These calculated values have been blurred a little, so none is exact

diamond cubic Si (Fd-3m), P on Si's site next to Sb on Si's site by approximate HSE → transition level above valence band (+2/+1) 0.87 eV
h-BN (P6₃/mmc), Mg–O defect pair (Mg_B–O_N) by approximate HSE → transition level above valence band (+1/0) 0.81 eV